At the ML-r²SCAN+rVV10 level, a film of cubic TiN(100) on orthorhombic RuSb2(110) (remark: this method failed a lab check) shows a work of separation per unit area of 0.9 J m⁻².